Formula & Symmetry & Case & Method & Remark & (1+/0) donor level above the valence band [eV] \\
\hline
InP & P63mc & Si on In's site & ML-DFT-HSE06 & further charges may be stable & 1.5 \\
YIn$_{9}$Bi$_{2}$O$_{18}$ & Ibam, #72 & Bi self-interstitial & ML-r2SCAN with HSE06 band edges & further charges may be stable & 2.5 \\
Ca2Mg2GeSi & P4mm & Ge vacancy & ML-r2SCAN with HSE06 band edges & further charges may be stable & 0.4 \\
Sr$_{2}$Ac$_{4}$Te$_{3}$S$_{5}$ & P6$_{3}$/mmc, #194 & Te self-interstitial & ML-DFT-HSE06 & further charges may be stable & 0.6 \\
LuVO4 & I41/a & interstitial H & ML-r2SCAN with HSE06 band edges & further charges may be stable & 2.8 \\
BiRuSe & P2$_{1}$/c, #14 & I replacing Se & ML-r2SCAN with HSE06 band edges & further charges may be stable & 0.9 \\
TlAgTe & Pnma & Sr on Ag's site & ML-r2SCAN+rVV10 with HSE06 band edges & further charges may be stable & 1.1 \\
Sc$_{2}$Sn$_{2}$O$_{7}$ & C2/m, #12 & Cl replacing O & ML-r2SCAN with HSE06 band edges & further charges may be stable & 4.1 \\
MgSnO$_{3}$ (magnesium metastannate) & R3c, #161 & Zn replacing Mg & ML-r2SCAN with HSE06 band edges & further charges may be stable & 1.0 \\
Pb$_{5}$ZrTi$_{4}$O$_{15}$ (PZT 20/80) & Cmm2, #35 & Nb replacing Zr & ML-DD-RSH-CAM & further charges may be stable & 3.2 \\
CuScSe$_{2}$ & Pnma, #62 & antisite Cu on the Sc sublattice & ML-r2SCAN+rVV10 with HSE06 band edges & further charges may be stable & 0.0 \\
β-potassium tetrahydridoborate & - & La replacing K & ML-r2SCAN with HSE06 band edges & further charges may be stable & 6.3 \\
TiSnO$_{4}$ & I4$_{1}$md, #109 & Cl replacing O & ML-DFT-HSE06 & further charges may be stable & 3.2 \\
MgBe$_{2}$N$_{2}$ & P$\bar{3}$m1, #164 & Cu replacing Mg & ML-r2SCAN with HSE06 band edges & further charges may be stable & 0.8 \\
Pb$_{2}$HfTiO$_{6}$ & P4mm, #99 & Ti vacancy & ML-r2SCAN with HSE06 band edges & further charges may be stable & 0.4 \\
YAM (yttrium aluminium monoclinic) & - & Al self-interstitial & ML-r2SCAN with HSE06 band edges & further charges may be stable & 5.4 \\
Cs$_{3}$AlTe$_{3}$ & P2$_{1}$/c, #14 & antisite Al on the Cs sublattice & ML-r2SCAN with HSE06 band edges & further charges may be stable & 1.1 \\
ScVO2(SeO3)2 & P21/c & N on O's site & ML-r2SCAN with HSE06 band edges & further charges may be stable & 0.8 \\
zircon-type ZrSiO$_{4}$ & - & Nb replacing Zr & ML-r2SCAN with HSE06 band edges & further charges may be stable & 3.8 \\
Ti19O30 & P1 & interstitial Ti & ML-DFT-HSE06 & further charges may be stable & 1.7 \\
ordered Hg$_{0.25}$Cd$_{0.75}$Se & Pmn2$_{1}$, #31 & H in an interstitial position & ML-DFT-HSE06 & further charges may be stable & 1.1 \\
Y$_{2}$Se$_{2}$S & R3m, #160 & H in an interstitial position & ML-r2SCAN+rVV10 with HSE06 band edges & further charges may be stable & 1.7 \\
wurtzite-stannite Cu$_{2}$CdSiSe$_{4}$ & - & Cr replacing Cu & ML-DD-RSH-CAM & further charges may be stable & 1.4 \\
BaSb$_{2}$F$_{12}$ (barium hexafluoroantimonate) & P$\bar{1}$, #2 & S replacing F & ML-DFT-HSE06 & further charges may be stable & 3.8 \\